These calculated values have been blurred a little, so none is exact

[approximate HSE06] zinc-blende GaAs, single As vacancy and the N_As substitutional defect side by side (remark: N_As–v_As can rearrange into a lower defect; v_As can rearrange into a lower defect): pair binding energy at total charge +1 = 0.14 eV
[approximate r2SCAN] Si [Fd-3m], N(Si) diffusing via V(Si) [-1], diamond-cubic, unpaired electrons: 2: rate-limiting migration barrier (in all three dimensions) = 2.81 eV
[approximate HSE06] Hf0.5Zr0.5O2 in hafnia's polar orthorhombic form, with Hf and Zr in alternate (001) planes, La_Hf-Ta_Hf pair: +1/0 thermodynamic level (from VBM) = 0.49 eV
[approximate HSE06] crystalline InGaZnO4, with Ga and Zn ordered in rows, Ga in place of one Zn atom paired with a N_O substitution: neutral complex dissociation energy = 1.61 eV
[approximate HSE06] bixbyite Y2O3, Ca at an Y site paired with Zr on the Y site: binding energy (positive if they attract) (between neutral defects) = 4.91 eV
[approximate HSE06] zircon-type ZrSiO4, La on the Zr site beside La in place of one Zr atom: complex binding energy, La_Zr(-1) + La_Zr(-1) → La_Zr–La_Zr(-2) = -0.58 eV
[approximate HSE06] bulk 2H-WSe2, P_Se-V_W complex (remark: P_Se–v_W can rearrange into a lower defect): pair binding energy at total charge -2 = -0.05 eV
[approximate r2SCAN] Ge [Fd-3m], migration of interstitial silicon, diamond-cubic, charge 0: energy barrier for diffusion (excluding formation) (in all three dimensions) = 1.27 eV
[approximate HSE06] ferroelectric orthorhombic HfO2, one C atom in place of a host O atom adjacent to one F atom in place of a host O atom: energy released by the reaction C_O(-2) + F_O(+1) → C_O–F_O(-1) = 0.42 eV
[approximate HSE06] wurtzite AlN, 1NN complex of Hf occupying one Al site with the Ti-on-Al substitution: binding energy (positive if they attract) (Hf_Al(+1) + Ti_Al(+1) → Hf_Al–Ti_Al(+2)) = -0.38 eV
[approximate r2SCAN] SnO2 [P42/mnm], Ar migration by the interstitial mechanism, rutile, charge 0: long-range migration barrier (along [0 0 1]) = 0.74 eV
[approximate HSE06] bixbyite In2O3 [Ia-3], substitutional N on the O sublattice next to Si in place of one In atom: fixed-charge binding energy (q = +4) = 0.56 eV
[approximate HSE06] diamond (C), O on C's site next to O on C's site: binding energy (attraction positive) for O_C(+1) + O_C(+1) → O_C–O_C(+2) = 4.73 eV
[approximate HSE06] alpha-quartz SiO2, complex of Mg substituting for Si and S in place of one O atom (remark: Mg_Si–S_O(+3) has rearranged away from the named sites; Mg_Si–S_O(+3) may not be converged; the host may rearrange around Mg_Si–S_O(+3)): energy of the +3/+2 transition above the valence band top = 1.03 eV
[approximate HSE06] GeO2, Si on interstitial sites [0], α-quartz (remark: r2SCAN's barrier changed by +0.45 eV from the smaller supercell to the larger, so it may not be converged in the cell's size; In r2SCAN a form with the displaced host atom further from the guest, or the host further rearranged, lies up to 0.1 eV below the lowest compact form; At the highest saddle the closed shell isn't the lowest electronic state): long-range migration barrier (in all three dimensions) = 3.66 eV
[approximate HSE06] 3C-SiC, nearest-neighbour configuration of the V_C defect and one P atom in place of a host Si atom: energy of the +2/+1 transition above the valence band top = 1.26 eV
[approximate HSE06] hafnon, HfSiO4, Si in place of one Hf atom next to substitutional Si on the Hf sublattice: binding energy (positive if they attract) (Si_Hf(-1) + Si_Hf(-1) → Si_Hf–Si_Hf(-2)) = 3.58 eV
[approximate HSE06] β-Si3N4 [P63/m], Mg_Si-V_N complex: binding energy, neutral complex from neutral partners = 4.68 eV
[approximate r2SCAN] Al [Fm-3m], Al-site W with an adjacent Al vacancy, fcc: kinetic barrier to long-range diffusion (in all three dimensions) = 2.94 eV
[approximate HSE06] baddeleyite (ZrO2), extra F atom between lattice sites in the first coordination shell of one F atom in place of a host O atom (remark: F_O–F_i(+2) can rearrange into a lower defect; F_O–F_i can rearrange into a lower defect): +2/+1 level relative to the VBM = 0.09 eV
[approximate r2SCAN] fcc Ni, vacancy-mediated W_Ni (V_Ni partner): activation energy for migration (in all three dimensions) = 0.91 eV
[approximate HSE06] zinc-blende InP [F-43m], H atom at an interstitial site beside a H atom at an interstitial site: binding energy (positive if they attract) (between neutral defects) = 2.33 eV
[approximate HSE06] wurtzite GaN [P63mc], calcium substituting for gallium next to magnesium on the gallium site (remark: the host may rearrange around Ca_Ga–Mg_Ga(+1)): CBM-referenced depth of ε(+1/0) = 2.62 eV
[approximate r2SCAN] zinc-blende ZnTe, +1 state of Ti_i, unpaired electrons: 3: long-range migration barrier (in all three dimensions) = 1.72 eV
[approximate HSE06] alpha-Al2O3 [R-3c], C_O-Cl_O complex (remark: C_O–Cl_O(+7) has rearranged away from the named sites; C_O–Cl_O(+7) may not be converged; C_O–Cl_O(+5) may not be converged; the host may rearrange around C_O–Cl_O(+5); the host may rearrange around C_O–Cl_O(+7)): location of ε(+7/+5) above the valence band edge = 0.43 eV
[approximate HSE06] rock-salt MgO, complex of fluorine at an oxygen site and the magnesium vacancy: energy of the +1/0 transition above the valence band top = 0.19 eV
[approximate HSE06] beta-Ga2O3 [C2/m], 1NN complex of the Ge-on-Ga substitution with C occupying one O site: binding energy of the pair in charge state +1 = 0.5 eV
[approximate HSE06] zinc-blende GaSb, Si on Sb's site next to Te on Sb's site: E_B (neutral) = 1.39 eV
[approximate HSE06] sinoite (Si2N2O), P_Si-P_Si pair (remark: some electrons of P_Si–P_Si(-4) may be the host's own; P_Si–P_Si(-4) may not be converged): transition level for -2/-4 relative to the VBM = 6.26 eV
[approximate HSE06] fluorite CaF2, Mo interstitial in charge state +2 (remark: r2SCAN's barrier changed by -0.50 eV from the smaller supercell to the larger, so it may not be converged in the cell's size; The program warned of excitonic_instability at the lowest form or on the highest hop, so an electronic state may not be the lowest; At the highest saddle the closed shell isn't the lowest electronic state; If the spin changes on the way, to 2 unpaired electrons, the barrier in r2SCAN in the smaller cell could be as low as 3.77 eV; If the spin changes on the way, to 4 unpaired electrons, the barrier in r2SCAN could be as low as 2.74 eV; If the spin changes on the way, to 4 unpaired electrons, the barrier in HSE06 could be as low as 2.74 eV): migration energy (in all three dimensions) = 3.65 eV
[approximate HSE06] wurtzite BeO [P63mc], single Be vacancy and B on the Be sublattice on neighbouring sites: binding energy with pair and constituents neutral = 8.02 eV
[approximate HSE06] cuprite Cu2O, empty O lattice site immediately neighbouring Cl on the O sublattice: pair binding energy (Cl_O(+1) + v_O(0) → Cl_O–v_O(+1)) = 0.95 eV